Approximate values: calculated results with some random noise added.

Here the binding energy of the complex for neutral pair from neutral constituents (energy released on pairing) for a fluorine–indium defect pair (F_O–In_Sn) in alpha-tin monoxide (P4/nmm) is given by approximate hybrid DFT (HSE06) as 0.64 eV.
This section concerns a nitrogen–titanium defect pair (N_O–Ti_Hf) in ordered Hf0.5Zr0.5O2 (Pc, long-range-ordered alloy), whose binding energy of the complex for neutral pair from neutral constituents (energy released on pairing) in approximate hybrid DFT (HSE06) is 0.71 eV.
Entry for a fluorine–hydrogen defect pair (F_i–H_i) in alpha-quartz silica (P3221) (remark: F_i can rearrange into a lower defect): approximate hybrid DFT (HSE06) binding energy of the complex for neutral pair from neutral constituents (energy released on pairing) = about 6.26 eV.
With exchange and correlation described by approximate hybrid DFT (HSE06), the binding energy of the complex for neutral pair from neutral constituents (energy released on pairing) for a silicon–tellurium defect pair (Si_Ga–Te_As) in CuAu-I ordered In0.5Ga0.5As (long-range-ordered alloy) is about -0.48 eV.
Result for an oxygen–hydrogen defect pair (O_Se–H_i) in 2H-tungsten diselenide, approximate hybrid DFT (HSE06) level, binding energy of the complex for neutral pair from neutral constituents (energy released on pairing): 0.59 eV.
The approximate hybrid DFT (HSE06) value of the binding energy of the complex for neutral pair from neutral constituents (energy released on pairing) for an arsenic–magnesium defect pair (As_Ga–Mg_Ga) in zinc-blende gallium arsenide is about 1.16 eV.
Note that the approximate hybrid DFT (HSE06) binding energy of the complex for neutral pair from neutral constituents (energy released on pairing) for S on O's site next to interstitial F in α-quartz SiO2 (P3221) (remark: F_i can rearrange into a lower defect) is 2.4 eV.
We report the approximate hybrid DFT (HSE06) binding energy of the complex for neutral pair from neutral constituents (energy released on pairing) for O on Se's site next to a vacancy of Se in 2H-WSe2 (P63/mmc) as 0.35 eV.
With exchange and correlation described by approximate hybrid DFT (HSE06), the binding energy of the complex for neutral pair from neutral constituents (energy released on pairing) for a chlorine–sodium defect pair (Cl_Te–Na_Cd) in zinc-blende cadmium telluride (F-43m) is about 2.36 eV.
What does approximate hybrid DFT (HSE06) give for the binding energy of the complex for neutral pair from neutral constituents (energy released on pairing) of an aluminum–yttrium defect pair (Al_La–Y_La) in hexagonal lanthanum oxide? about -0.08 eV.
Next is Ga on Ge's site next to Ga on Ge's site in rutile GeO2 (P42/mnm), where approximate hybrid DFT (HSE06) puts the binding energy of the complex for neutral pair from neutral constituents (energy released on pairing) at about 0.3 eV.
Question: For a sulfur–lithium defect pair (S_O–Li_i) in monoclinic gallium oxide, what is the binding energy of the complex for neutral pair from neutral constituents (energy released on pairing) in approximate hybrid DFT (HSE06)? Answer: 0.3 eV.
Approximate hybrid DFT (HSE06) predicts the binding energy of the complex for neutral pair from neutral constituents (energy released on pairing) for a chlorine–vacancy defect pair (Cl_S–V_Zn) in cubic zinc sulfide to be 3.84 eV.
Approximate hybrid DFT (HSE06) puts the binding energy of the complex for neutral pair from neutral constituents (energy released on pairing) for a zinc–hydrogen defect pair (Zn_Ga–H_i) in zinc-blende gallium phosphide (F-43m) at about 2.33 eV.
The approximate hybrid DFT (HSE06) result for the binding energy of the complex for neutral pair from neutral constituents (energy released on pairing) of an oxygen–phosphorus defect pair (O_C–P_Si) in 4H-silicon carbide is about 1.93 eV.
For a germanium–nitrogen defect pair (Ge_Al–N_O) in α-alumina, the approximate hybrid DFT (HSE06) binding energy of the complex for neutral pair from neutral constituents (energy released on pairing) is about 4.54 eV.
Here the binding energy of the complex for neutral pair from neutral constituents (energy released on pairing) for a fluorine–vacancy defect pair (F_O–V_In) in bixbyite indium oxide is given by approximate hybrid DFT (HSE06) as 1.61 eV.
In approximate hybrid DFT (HSE06), the binding energy of the complex for neutral pair from neutral constituents (energy released on pairing) associated with a carbon–magnesium defect pair (C_N–Mg_B) in h-boron nitride (P63/mmc) is 0.96 eV.
